Neural-network predictions for materials that may not exist:

ML-r2SCAN+rVV10 shifted to the HSE06 gap gives In₃SeI₇ (space group P3m1) a refractive index n in the crystallographic c direction at λ = 589 nm of 2.64. ML-r2SCAN+U shifted to the HSE06 gap predicts that Mo₃Ni₄Fe₂O₁₆ (space group C2) has a refractive index n in the crystallographic c direction at λ = 589 nm of 2.25.